Values estimated by a neural network for real and hypothetical materials (not simulated directly):

Q: What does ML-r2SCAN+rVV10 with HSE06 band edges give for I-42d CuInS2(110) on I-42d AgInS2(101)?
A: The valence offset (film less substrate) is 0.46 eV.